Ag3BS3 (Pnma), at 300 kelvin by ML-r2SCAN meta-GGA => median free path (heat carriers) 4.1 nm
GaOCl (Pmn21), at 300 kelvin by ML-r2SCAN+U => median free path (heat carriers) 18.0 nm
InGaAl2S4 (indium gallium aluminum sulfide) (Pmm2), at 300 kelvin by ML-r2SCAN meta-GGA => median free path (heat carriers) 62 nm
Ag2MgSnTe2S2 (C2), at 300 kelvin by ML-r2SCAN meta-GGA => median free path (heat carriers) 10.9 nm
ScAgTeO (P21), at 300 kelvin by ML-r2SCAN+rVV10 => median free path (heat carriers) 3.27 nm
BaV2O6 (barium vanadium oxide) (Pbam), at 300 kelvin by ML-r2SCAN meta-GGA => median free path (heat carriers) 4.4 nm
C17H12MnNO4 (P-1), at 300 kelvin by ML-r2SCAN meta-GGA => median free path (heat carriers) 12.8 nm
PdMnS4 (C2/m), at 300 K by ML-r2SCAN+rVV10 => median free path (heat carriers) 74 nm
SrNb2O6 (strontium niobium oxide) (C2221), at 300 kelvin by ML-r2SCAN meta-GGA => median free path (heat carriers) 19.5 nm
Ba2CaSn2O7 (barium calcium tin oxide) (Cm), at 300 kelvin by ML-r2SCAN meta-GGA => median free path (heat carriers) 20.3 nm
Ca2Mn3O5 (calcium manganese oxide) (Cmmm), at 300 kelvin by ML-r2SCAN meta-GGA => median free path (heat carriers) 22.9 nm
LiBa2ReS6 (lithium barium rhenium sulfide) (Fm-3m), at 300 kelvin by ML-r2SCAN meta-GGA => median free path (heat carriers) 9.1 nm